formula & space group & system & functional & remark & result \\
\hline
Ni2Ge on diamond(001) & - & - & ML-r2SCAN with HSE06 band edges & this method failed a lab check & ΦBn 4.48 eV \\
amorphous Ge23Sn5Se72 & - & - & ML-r2SCAN+rVV10 & a learned potential made the glass & ΔEf -0.17 eV per atom \\
tetragonal Y2TiRh4As3 & P-4m2, #115 & - & ML-r²SCAN & - & bulk modulus 155 GPa \\
LiThAsO & P4/nmm & temperature: 300 & ML-r²SCAN & - & lattice contribution to the thermal conductivity at room temperature (directional average, single isotope per element, r2SCAN + BTE) 8.5 W/(m·K) \\
monoclinic Y8GaSiC6(101) slab & P21/m, #11 & - & ML-RPBE & - & ΔE_N (RPBE) -1.52 eV \\
rhombohedral MoMn3O8 & R-3m, #166 & - & ML-HSE06 & - & estimated bandgap energy 1.49 eV \\
monoclinic TaCu2O6(100) slab & C2, #5 & - & ML-r²SCAN & - & VBM depth below vacuum 6.93 eV \\
Ni8ZnGe2 & Immm & - & ML-r²SCAN & - & estimated bandgap energy 0.00 eV \\
Zn0.38Sn0.32Zr0.25In0.05O1.595 glass & - & - & ML-r2SCAN+rVV10 & a learned potential made the glass & mass density ρm 6.01 g/cm³ \\
CaZr0.25Hf0.75O3/YScO3 on KTaO3(001) & - & - & an ML model of a dielectric-dependent hybrid + SOC & this method failed a lab check & valence band discontinuity ΔEv (positive if higher in CaZr0.25Hf0.75O3) -0.57 eV \\
GdPaHf6O16 & P-1 & - & ML-r²SCAN & - & bulk modulus 189 GPa \\
bcc Ta(110) deposited on cubic ZnSe(110), lattice match 2 & - & - & ML-r2SCAN+rVV10 & this method failed a lab check & work of separation 2.29 J m-2 \\
rhombohedral NaCrO3 & R3c, #161 & - & ML-r²SCAN & - & high-frequency dielectric constant ε∞ (r2SCAN) 5.03 \\
Nb(110) on Nb2O5(111) (B-type pentoxide structure) & - & - & ML-r2SCAN+rVV10 with HSE06 band edges & - & ΦBn 0.29 eV \\
tetragonal Cu2CdTiTe4 & P-42m, #111 & neutral Te vacancy, in the tellurium-rich limit & ML-r2SCAN+rVV10 & - & formation energy 3.16 eV \\
monoclinic Sc6GeC2S3 & C2/m, #12 & - & ML-r²SCAN & - & shear modulus 78 GPa \\